Estimates, from a fitted model

# ML-estimated band gap [eV]
Al0.8In0.2P | 2.4
Rb1.56Ni0.46Ti7.54O16 | 2.6
GeSe0.25S0.75 | 1.5
YbH0.06S0.94 [Fm-3m] | 1.1
Zn0.04Fe1.79Hg0.96Se3 | 0.53
SrIn2Si4Ir4 | 0.32
Sn0.57Ti0.43O2 | 3.5
Li0.9Ag2.1DySb2 | 0.32